| formula | space group | system | method | frequency below which heat is carried (50%) [cm-1] |
|---|---|---|---|---|
| RbSiIO6 | P6322 | 300 K | ML-r2SCAN meta-GGA | 99 |